Estimates for ideal, clean interfaces

ML-r2SCAN+rVV10 run on rhombohedral Al₄C₃(0001) with a cubic HfRu(111) overlayer (remark: this method failed a lab check: work of separation) finished: ideal work of separation (W_sep) = 2.58 J/m²
ML-r2SCAN+rVV10 run on Pd(001) deposited on Al-terminated Ta₂AlC(0001) (remark: this method has passed no lab check, and failed one on pairs that react) finished: separation work = 5.27 J/m²